* AlN(10−10)/NiAl(110) interface: ML-r²SCAN+rVV10 with HSE06 band edges E_c − E_F at the interface 3.0 eV
* Cs2PbSi [C2], temperature: 300: ML-r²SCAN+rVV10 average lattice thermal conductivity κ_L at 300 K without isotope scattering (Boltzmann transport equation, r2SCAN) 0.25 W/m·K
* cubic LuS(100) on top of tetragonal CuAlS2(110): ML-r²SCAN+rVV10 with HSE06 band edges (remark: this method failed a lab check) E_c − E_F at the interface 1.2 eV
* TiH2 on BeTe(110): ML-r²SCAN with HSE06 band edges (remark: this method failed a lab check) E_c − E_F at the interface 1.5 eV